Surrogate-model predictions for possibly hypothetical materials:

ML-r2SCAN gives ZnRuBa (Imma, No. 74) an avg. Im ε_inter for λ from 800 to 2500 nm of 26.7.
ML-r2SCAN predicts that Pt₆Ni₃In₉La₂ (P4̄m2, No. 115) has an avg. Im ε_inter for λ from 800 to 2500 nm of 38.3.
ML-r2SCAN predicts that Sn₂Ni₈As (P4/mmm, No. 123) has an avg. Im ε_inter for λ from 800 to 2500 nm of 56.4.
ML-r2SCAN gives Ba2CaAtO6 (Fm-3m) an avg. Im ε_inter for λ from 800 to 2500 nm of 0.1.
ML-r2SCAN predicts that BaAl6InCuPt6 (Imm2) has an avg. Im ε_inter for λ from 800 to 2500 nm of 44.2.
ML-r2SCAN predicts that Ba3Sc2Zn12Au9 (Amm2) has an avg. Im ε_inter for λ from 800 to 2500 nm of 49.4.
ML-r2SCAN predicts that In₂Mg₁₇ (R3̄m, No. 166) has an avg. Im ε_inter for λ from 800 to 2500 nm of 82.6.
ML-r2SCAN predicts that Zn₆BaSi₂ (P4/mmm, No. 123) has an avg. Im ε_inter for λ from 800 to 2500 nm of 36.2.
ML-r2SCAN predicts that AlGaAg₃ (Cmcm, No. 63) has an avg. Im ε_inter for λ from 800 to 2500 nm of 49.6.
ML-r2SCAN predicts that Sn₂GaPt₃ (I4/mmm, No. 139) has an avg. Im ε_inter for λ from 800 to 2500 nm of 27.0.
ML-r2SCAN predicts that Pt₃IrCa₂Si₄ (P4̄m2, No. 115) has an avg. Im ε_inter for λ from 800 to 2500 nm of 35.3.
ML-r2SCAN predicts that Ba2Pd3As (Fmmm) has an avg. Im ε_inter for λ from 800 to 2500 nm of 18.4.
ML-r2SCAN gives Os₅Cr₄Al₆Sc₂Y₃ (P4/mmm, No. 123) an avg. Im ε_inter for λ from 800 to 2500 nm of 27.4.
ML-r2SCAN+rVV10 gives Ba4OI4 (C2/m) an avg. Im ε_inter for λ from 800 to 2500 nm of 3.9.
ML-r2SCAN predicts that Pd₈YLa₃ (Cm, No. 8) has an avg. Im ε_inter for λ from 800 to 2500 nm of 33.1.
ML-r2SCAN predicts that CdSrGe (P6̄m2, No. 187) has an avg. Im ε_inter for λ from 800 to 2500 nm of 8.0.
ML-r2SCAN gives ZnAuPr (Pnma, No. 62) an avg. Im ε_inter for λ from 800 to 2500 nm of 48.9.
ML-r2SCAN gives Au₃Hg₂₄GaY₄₈ (P31m, No. 157) an avg. Im ε_inter for λ from 800 to 2500 nm of 37.4.
ML-r2SCAN predicts that TaZnRhCo (F4̄3m, No. 216) has an avg. Im ε_inter for λ from 800 to 2500 nm of 25.4.
ML-r2SCAN gives Ga₄RuNi₂Ca (R3̄m, No. 166) an avg. Im ε_inter for λ from 800 to 2500 nm of 26.8.
ML-r2SCAN gives Ru₄Ir₈Cr₃Zn₃Sc₁₂ (R3̄m, No. 166) an avg. Im ε_inter for λ from 800 to 2500 nm of 42.8.
ML-r2SCAN predicts that Zn₃Sc (Pmmn, No. 59) has an avg. Im ε_inter for λ from 800 to 2500 nm of 36.2.
ML-r2SCAN predicts that RhGaGe (I4/mmm, No. 139) has an avg. Im ε_inter for λ from 800 to 2500 nm of 25.2.
ML-r2SCAN gives Cu₈Ga₁₅Ti₇ (I4̄m2, No. 119) an avg. Im ε_inter for λ from 800 to 2500 nm of 37.0.
ML-r2SCAN gives Ca₂ScB₃ (Cmcm, No. 63) an avg. Im ε_inter for λ from 800 to 2500 nm of 15.9.
ML-r2SCAN predicts that Rh₂Cu₅Al₂TiLa (P23, No. 195) has an avg. Im ε_inter for λ from 800 to 2500 nm of 44.6.
ML-r2SCAN gives YPd3Al4 (I-42m) an avg. Im ε_inter for λ from 800 to 2500 nm of 41.8.
ML-r2SCAN gives Al₁₈Ti₂Mn₃ (Fd3̄m, No. 227) an avg. Im ε_inter for λ from 800 to 2500 nm of 58.6.
ML-r2SCAN predicts that SrTiIrSi2 (I-4m2) has an avg. Im ε_inter for λ from 800 to 2500 nm of 19.1.
ML-r2SCAN+rVV10 predicts that Nb₂Te₃ (P6₃/mmc, No. 194) has an avg. Im ε_inter for λ from 800 to 2500 nm of 17.4.
ML-r2SCAN gives Ag8Co2Ge (Imm2) an avg. Im ε_inter for λ from 800 to 2500 nm of 50.8.
ML-r2SCAN gives NiZrTi (Ima2, No. 46) an avg. Im ε_inter for λ from 800 to 2500 nm of 61.2.